Surrogate-model predictions

| crystal | symmetry | case | functional | association energy for (As_O–K_i)^{•••••} from As_O^{••••} + K_i^{•} (> 0 is attractive) [eV] |
|---|---|---|---|---|
| α-alumina | R-3c | As_O–K_i | ML-predicted hybrid DFT (HSE06) | -0.91 |